Estimates, from a fitted model

Quick answer: AlN0.67Sb0.33 has a room-temperature ML-estimated band gap E_g of 1.38 eV.
Similarly, the ML-estimated bandgap of DyClS0.3O0.7 is 4.42 eV.
props['Eu2As0.4P0.6FeO6']['ML-estimated band gap'] = '2.2 eV'
The ML-estimated atomic volume characteristic of Sr3Te2AsO9 is 16.45 Å³.
Sr3Fe2Cu2Se5S2; ML-estimated highest phonon frequency; 355 cm⁻¹
ML-estimated Debye temperature θ_D of Sm3BGe at 300 K: 297 K
LiNa3Ir2O6: ML-estimated energy gap = 0.79 eV
yeah Al10Sb3As7 has an ML-estimated ionisation energy of 5.48 eV